Estimates, from a fitted model

For each compound: ML-estimated energy gap [eV]; ML-estimated heat of formation [eV atom⁻¹]; ML-estimated room-temperature thermal conductivity [W/mK]; ML-estimated volume per atom [Å^3]
CsK7O8Si2, 4.8, -2.35, 0.93, 18.2
Na2CdSn1.2Ge0.8Se6, 2.2, -0.70, 0.79, 28
monoclinic CCu3KO10P2Sc (P2_1/c), 3.0, -2.13, 1.35, 12.5
MgSb2Si, 1.4, -0.15, 10.3, 29
lithium aluminum zinc selenide Li2Al6Zn3Se13, 3.5, -1.11, 2.41, 23
Mg3Sb1.22Bi0.78, 0.27, -0.44, 1.28, 27
Te0.4WSe1.6, 1.5, -0.52, 15.6, 21
CuIn0.6Al0.4S2, 2.1, -0.78, 2.52, 20